1. ZnBe$_2$S$_3$ [Cc]: ML-r2SCAN+SOC conduction-band spin splitting Δ$_c$ 0.0 meV
2. Ag7NbSe6 [Pmn21]: ML-r2SCAN+SOC conduction-band spin splitting Δ$_c$ 0.0 meV